Estimates for ideal, clean interfaces

At the estimated r²SCAN+rVV10 level, an α2-Ti3Al(0001)/TaN(10-11) [P-6m2] junction shows a work of separation of 4.2 J/m².
At the estimated r²SCAN+rVV10 level, a tetragonal ZrSiSe(001)/cubic BaF2(111) junction (remark: this method failed a lab check: work of separation) shows a work of separation of 0.4 J/m².
According to estimated r²SCAN+rVV10, a rhombohedral HgIn(11-20)/orthorhombic CaNb2O4(100) junction (remark: this method failed a lab check: work of separation) has a work of separation of 1.2 J/m².
At the estimated r²SCAN+rVV10 level, a C15 MgCu2(111)/fcc Au(110) junction shows a work of separation of 3.2 J/m².